Surrogate-model predictions

Q: What does estimated r2SCAN+rVV10 give for Nb(110) on C(111) (diamond structure) (remark: this method failed its lab check)?
A: The interfacial cleavage energy is 2.98 J/m2.

Task: estimate the estimated r2SCAN+rVV10 result for the Fm-3m Al(100)/I41/amd Zr9S2(001) interface.
Answer: work of separation (WoS) 3.56 J/m2

Task: estimate the estimated r2SCAN+rVV10 result for the P-6m2 LiPd(10-10)/P-3m1 HfTe2(0001) interface.
Answer: work of separation (WoS) 1.37 J/m2

Q: What does estimated r2SCAN+rVV10 give for the Pm-3m BaMoO3(100)/Pnnm OsAs2(010) interface (remark: this method failed a lab check: work of separation)?
A: The work of separation (WoS) is 1.26 J/m2.

Q: What does estimated r2SCAN+rVV10 give for the P42/mnm IrO2(101)/Fm-3m LaH2(111) interface?
A: The work of separation (WoS) is 4.21 J/m2.

Q: What does estimated r2SCAN+rVV10 give for the Cmcm YSi(001)/Fd-3m ZrW2(100) interface?
A: The work of separation (WoS) is 3.44 J/m2.

Task: estimate the estimated r2SCAN+rVV10 result for P63/mmc AlTi4N3(0001) on Cmcm ZrTe5(010).
Answer: work of separation (WoS) 2.12 J/m2

Task: estimate the estimated r2SCAN+rVV10 result for Pm-3m MgPd(110) on R-3m Bi(0001).
Answer: work of separation (WoS) 1.01 J/m2

Q: What does estimated r2SCAN+rVV10 give for the Pm-3n Cr3Si(100)/Im-3m V(100) interface?
A: The work of separation (WoS) is 4.75 J/m2.

Q: What does estimated r2SCAN+rVV10 give for the P63/mmc LaSeF(10-10)/Pnma CsPbBr3(010) interface?
A: The work of separation (WoS) is 0.48 J/m2.

Task: estimate the estimated r2SCAN+rVV10 result for R-3m As(0001) on P63/mmc V2AlC(10-10).
Answer: work of separation (WoS) 1.01 J/m2

Task: estimate the estimated r2SCAN+rVV10 result for the P6/mmm YSi2(10-11)/P63/mmc Tm(10-11) interface.
Answer: work of separation (WoS) 2.49 J/m2

Q: What does estimated r2SCAN+rVV10 give for the Pm-3m ScPd3(100)/P63/mmc Al5C3N(0001) interface (remark: this method failed a lab check: work of separation)?
A: The work of separation (WoS) is 2.19 J/m2.

Task: estimate the estimated r2SCAN+rVV10 result for the Pnma NiSi(001)/Pnma TiSi(210) interface.
Answer: work of separation (WoS) 3.24 J/m2

Task: estimate the estimated r2SCAN+rVV10 result for the Fm-3m LaS(100)/R-3 Ba2BiSbO6(11-20) interface (remark: this method failed a lab check: work of separation).
Answer: work of separation (WoS) 1.94 J/m2

Q: What does estimated r2SCAN+rVV10 give for the Pm-3m ScRh3(111)/Fd-3m LuIr2(111) interface?
A: The work of separation (WoS) is 4.48 J/m2.